Estimates, from a fitted model

# ML-estimated band gap energy [eV]; ML-estimated bulk modulus K [GPa]
KEuP0.98As0.02Se4: 1.93 20.5
InGaSe3: 2.12 36.4
Pb0.5Ca0.5TiO3: 3.39 116
Mg0.8Co0.2SiO3: 4.65 137
K2.1Tl0.9Ta2AsS11: 2.05 21.5
Ce4Te3O4: 1.36 68
TiAlIO6: 3.57 75
Rb2GdTe2IO9: 3.29 53
As0.5P1.5Se5: 1.88 15.5
Ge4P3.92Y0.08Ru: 1.37 105
Al2Mo3S12 (Pbcn, No. 60): 1.83 15.7
Hf3SiO8: 6.11 238
CaLuO3: 4.63 125
Si0.9Ge0.1S2: 3.59 21.6
Na0.495Li0.495TiO2: 0.91 128
Cmmm V4Co4O11: 1.48 156
Li3ZnB5O10: 4.69 52
Bi2Ge0.08Si0.92O5 (Cmc21, No. 36): 3.67 80
Ce0.71Bi1.29O3: 2.17 72
Sr0.8Ba0.2CoSnO4: 2.59 138
SrIrO2S: 1.01 103
Sr2NiMo0.25W0.75O6: 2.75 150
Cmcm RbErZn0.96Mg0.04Te3: 1.75 22.5
K2SeI2Cl4: 1.95 15.7
Ni0.89Al0.11O: 4.00 199
Cd0.05Ca0.95Ta4O11: 4.50 180
AgBi4BrO4F4: 2.73 65
Sr3N2: 0.99 61
Rb2NaBiCl6: 3.19 19.5
AlAs0.91P0.09: 2.15 75
KAlSe2: 3.54 21.9
Li0.5SiPb1.75S3.2Se0.8: 2.01 34.7